Machine-learning estimates, not calculations

crystal & functional & remark & ideal work of separation [J/m²] \\
\hline
Fm-3m TiC(100) on I-42m Cu2CdSnTe4(101) & surrogate r2SCAN+rVV10 & this method failed a lab check: work of separation & 0.91 \\
hexagonal Co(10-10)/fcc Pd(100) interface & surrogate r2SCAN+rVV10 & - & 3.55 \\